Estimates from a network trained on simulations (not first-principles results).

## Nd$_{0.6}$Si$_{0.4}$O$_{1.7}$–4H-SiC interface
ML-r²SCAN with hybrid band edges results
remark: a learned potential made the glass; this method failed a lab check; 4f levels left out
conduction band offset (insulator minus the semiconductor): 1.36 eV

## Y dissolved in W at 600 K
ML-r2SCAN results
GB segregation free energy: -1.87 eV

## (1 0 0)-oriented Al2 In1 Sc1 Se6 surface (space group Pm)
ML-r2SCAN results
surface energy γ: 0.19 J/m^2

## Ir1 La1 Nd1 O6 Rh1 (space group C2/m)
ML-DD-r²SCANH results
remark: 4f levels left out
predicted energy gap: 2.02 eV

## Im$\bar{3}$m Nb(110)/P6$_{3}$/m Ba$_{4}$Ta$_{2}$O$_{9}$(0001) interface
ML-r²SCAN+rVV10 results
remark: this method failed a lab check
separation work: 0.65 J/m^2

## Si$_{0.7}$La$_{0.17}$Sc$_{0.13}$O$_{x}$N$_{y}$ glass (N/(N+O) = 0.27)
ML-HSE06 results
remark: a learned potential made the glass
predicted electronic gap counting tail states: 4.49 eV

## C20H18OSe (space group P21)
ML-r²SCAN+rVV10 results
electron effective mass m*: 5.8 m0

## (0 1 1)-oriented N2 Si4 Y3 surface (space group Immm)
ML-RPBE results
DFT (RPBE) adsorption energy for Cl*: -1.92 eV

## Y2Nb4Zn3Ge5B (space group P4mm)
ML-r2SCAN results
predicted energy gap: 0.00 eV

## Cs4SiSn3Ge7 (space group C2)
ML-r2SCAN results
bulk modulus: 25.6 GPa

## CaIr2P2 (space group I4/mmm)
ML-r2SCAN results
elastic shear modulus: 80 GPa

## P4/mmm SrNb$_{4}$O$_{6}$(001) contact on P6$_{3}$mc CdS(11$\bar{2}$0), fit 2
ML-r²SCAN+rVV10 with HSE06 band edges results
remark: this method failed a lab check
electron barrier height: -0.11 eV

## interface between Sc$_{3}$RuC$_{4}$ and InGaAs$_{2}$(001)
ML-r²SCAN with HSE06 band edges results
remark: this method failed a lab check
electron barrier height: -0.31 eV

## Nd1 Rb2 S2 Te2 Y1 (space group P$\bar{1}$)
ML-r²SCAN and r²SCAN+rVV10 results
ε$_{s}$: 12.0

## Y$_{2}$O$_{3}$/Al$_{2}$O$_{3}$/Ta$_{2}$O$_{5}$-doped SiO$_{2}$ glass (9.2 mol% Y$_{2}$O$_{3}$, 7.4 mol% Al$_{2}$O$_{3}$ and 6.1 mol% Ta$_{2}$O$_{5}$)
ML-r2SCAN results
remark: a learned potential made the glass
zero-frequency dielectric constant: 6.80

## Al2 Bi1 K1 O12 Ti2 Y2 (space group P1)
ML-r2SCAN results
electron effective mass m*: 2.8 m0

## amorphous Sr37Ga20Sb13S30
ML-r²SCAN+rVV10 results
remark: a learned potential made the glass
volumetric mass density: 4.48 g/cc

## Ta$_{0.79}$Si$_{0.21}$O$_{2.395}$ glass
ML-r²SCAN+rVV10 results
remark: a learned potential made the glass
formation energy per atom (E$_{form}$): -3.01 eV/atom

## Ag3 Cu12 Sr1 (space group P4/mmm), V$_{\mathrm{Sr}}^{0}$, Sr-rich
ML-r2SCAN results
ΔE$_{f}$: 1.98 eV

## (4 0 $\bar{3}$)-oriented Cu8 Sc3 surface (space group C2/m)
ML-r2SCAN results
E$_{vac}$ − E$_{F}$: 3.84 eV

## Sn6Np2InS3 (space group C2/m)
ML-r²SCAN+rVV10 results
plasma frequency ω$_{p}$: 2.80 eV

## Ca3Co3NbSi2O14 (space group P321)
ML-r2SCAN results
isotopically pure average lattice thermal conductivity at room temperature (r2SCAN, BTE): 1.23 W/(m·K)

## In0.3125Ga0.6875As0.375Sb0.625/In0.3125Ga0.6875As0.75Sb0.25 on GaSb(001)
ML-HSE06 + spin-orbit coupling results
remark: this method failed a lab check
valence band discontinuity ΔE$_{v}$ (positive if higher in the first layer): 0.07 eV

## La1 O1 S1 (space group Cmce), N$_{\mathrm{O}}$
ML-HSE06 results
remark: further charges may be stable
transition level ε(0/-) measured from the VBM: 0.24 eV